# Approximate values from a learned model (not simulated directly)

crystal & symmetry & functional & ideal solar conversion efficiency of a 0.5 micron thick PV cell without phonon-assisted absorption [%] \\
\hline
Sr6MgU3Zn2O18 & P-1 & ML-r2SCAN shifted to the HSE06 gap with spin–orbit coupling & 0.6 \\